Estimated by a model fitted to DFT

compound; symmetry; case; theory; remark; result
titanium(IV) oxide (TiO2); I41/amd; F diffusing interstitially, anatase, 1+ charge state; ML-estimated HSE06; -; migration barrier 1.97 eV
molybdenite (molybdenum(IV) sulfide); P63/mmc; Mg substituting for Mo adjacent to P substituting for S (MgMo–PS); ML-estimated HSE06; -; association energy for (Mg_Mo-P_S)^{0} from Mg_Mo^{0} + P_S^{-} + h⁺ (energy cost of separating the pair) 1.3 eV
β-gallia; C2/m; K substituting for Ga adjacent to Mg substituting for Ga (KGa–MgGa); ML-predicted HSE06; -; association energy for neutral defects (energy cost of separating the pair) 0.93 eV
alpha-aluminium oxide; -; Cu at an interstitial site adjacent to H at an interstitial site (Cu_i–H_i); ML-predicted HSE06; shallow levels aren't counted; E(2+/3+) - E_VBM 2.17 eV
h-boron nitride; -; C substituting for N adjacent to Sn substituting for B (CN–SnB); surrogate HSE06; -; association energy for (C_N-Sn_B)^{+} from C_N^{0} + Sn_B^{+} (energy cost of separating the pair) 0.73 eV
4H-carborundum; P63mc; Cl substituting for Si adjacent to Cl at an interstitial site (Cl_Si–Cl_i); surrogate HSE06; -; association energy for (Cl_Si-Cl_i)^{3+} from Cl_Si^{2+} + Cl_i^{+} (energy cost of separating the pair) 0.08 eV
wurtzite aluminium nitride; P63mc; Ge substituting for Al adjacent to Sn substituting for Al (GeAl–SnAl); ML-predicted HSE06; shallow levels aren't counted; E_CBM - E(2-/0) 0.68 eV
Sc2O3; Ia-3; Ge migration by the interstitial mechanism, bixbyite, charge +2; ML-estimated r2SCAN; -; migration barrier 1.69 eV
tungsten(IV) selenide (WSe2); P63/mmc; Sn diffusing interstitially, bulk 2H, neutral charge state; surrogate r2SCAN; -; migration barrier 1.25 eV
HfZrO4; Pc; Si on O's site next to interstitial O, an ordered alloy; ML-HSE06; shallow levels aren't counted; E(4-/2-) - E_VBM 3.97 eV
germanium-I; -; substitutional S impurity adjacent to Be at an interstitial site (S_Ge–Be_i); ML-predicted HSE06; -; association energy for (S_Ge-Be_i)^{0} from S_Ge^{0} + Be_i^{0} (energy cost of separating the pair) 1.43 eV
zinc-blende AlAs; F-43m; Be on Al's site next to Ca on Al's site; estimated HSE06; -; association energy for (Be_Al-Ca_Al)^{0} from Be_Al^{-} + Ca_Al^{+} (energy cost of separating the pair) 0.55 eV
alpha-quartz silicon(IV) oxide; P3221; Ca substituting for Si adjacent to Y substituting for Si (CaSi–YSi); estimated HSE06; -; association energy for E_F = E_v + E_g/2 (energy cost of separating the pair) -0.61 eV
β-trisilicon tetranitride; -; Ag substituting for Si adjacent to Ca substituting for Si (AgSi–CaSi); estimated HSE06; -; association energy for p-type limit, E_F = E_v (energy cost of separating the pair) 1.15 eV
HfSiO4; I41/amd; Mo on Hf's site next to interstitial Si; ML-HSE06; -; association energy for (Mo_Hf-Si_i)^{0} from Mo_Hf^{0} + Si_i^{0} (energy cost of separating the pair) 2.77 eV
A-lanthanum(III) oxide; -; Ag substituting for La adjacent to B substituting for La (AgLa–BLa); ML-HSE06; -; association energy for neutral defects (energy cost of separating the pair) 0.73 eV
SnO2; P42/mnm; Hf migration by the interstitial mechanism, rutile, charge +2; estimated HSE06; -; migration barrier 2 eV
carbon (C); Fd-3m; substitutional Sb impurity adjacent to a substitutional vanadium impurity; ML-estimated HSE06; -; association energy for (Sb_C-vanadium_C)^{+} from Sb_C^{+} + vanadium_C^{0} (energy cost of separating the pair) -0.14 eV
bixbyite yttrium(III) oxide; -; In substituting for Y adjacent to N at an interstitial site (In_Y–N_i); ML-predicted HSE06; shallow levels aren't counted; E(2-/-) - E_VBM 4.04 eV
zinc-blende SiGe; -; As substituting for Ge adjacent to O substituting for Si (AsGe–OSi), ordered alloy phase; ML-HSE06; -; association energy for (As_Ge-O_Si)^{-} from As_Ge^{+} + O_Si^{2-} (energy cost of separating the pair) 1.6 eV
2H-tungsten(IV) sulfide; -; Nb substituting for W adjacent to Y substituting for W (NbW–YW); surrogate HSE06; -; association energy for (Nb_W-Y_W)^{0} from Nb_W^{-} + Y_W^{0} + h⁺ (energy cost of separating the pair) 0.3 eV
germanium oxide (GeO2); P42/mnm; P diffusing interstitially, rutile, 1- charge state; ML-r2SCAN; -; migration barrier 1.43 eV
indium gallium zinc oxide (InGaZnO4); P2/m; Al substituting for In adjacent to N substituting for O (AlIn–NO), ordered alloy phase; estimated HSE06; shallow levels aren't counted; E(4+/5+) - E_VBM 0.31 eV
monoclinic hafnium dioxide; P21/c; Lu substituting for Hf adjacent to an O-on-Hf antisite (LuHf–OHf); ML-predicted HSE06; shallow levels aren't counted; E_CBM - E(0/+) 4.56 eV
disilicon dinitride oxide (Si2N2O); Cmc21; Al substituting for Si adjacent to vanadium at an interstitial site; ML-HSE06; -; association energy for (Al_Si-vanadium_i)^{-} from Al_Si^{-} + vanadium_i^{0} (energy cost of separating the pair) 0.28 eV
gallium(III) antimonide (GaSb); F-43m; diffusion of Ga-site Hf via Ga vacancies, zinc-blende, 2- charge state; ML-estimated r2SCAN; -; migration barrier 1.93 eV
monoclinic zirconium oxide; -; K substituting for Zr adjacent to Cl at an interstitial site (K_Zr–Cl_i); surrogate HSE06; shallow levels aren't counted; E(4-/3-) - E_VBM 4.14 eV
ZrSiO4; I41/amd; Cl migration by the vacancy mechanism, zircon-type, on O's site, paired with a vacancy of O, charge +3; surrogate r2SCAN; -; migration barrier 2.65 eV
wurtzite gallium mononitride; -; Sc substituting for Ga adjacent to interstitial N (Sc_Ga–N_i); estimated HSE06; -; association energy for (Sc_Ga-N_i)^{+} from Sc_Ga^{0} + N_i^{+} (energy cost of separating the pair) 0.21 eV
zinc-blende GaP; F-43m; vacancy of Ga next to interstitial Cu; ML-predicted HSE06; -; association energy for (V_Ga-Cu_i)^{2-} from V_Ga^{3-} + Cu_i^{+} (energy cost of separating the pair) 2.41 eV
zinc monoxide (ZnO); P63mc; diffusion of Zn-site B via Zn vacancies, wurtzite, 1- charge state; ML-r2SCAN; -; migration barrier 2.01 eV
iridium (Ir); Fm-3m; diffusion of Ir-site vanadium via Ir vacancies, fcc; ML-r2SCAN; -; migration barrier 2.25 eV